Surrogate-model predictions

monoclinic HfO2, (C_Hf + Co_i) complex by surrogate HSE06 hybrid DFT -> binding energy Eb (neutral pair from neutral constituents, positive if bound) 2.24 eV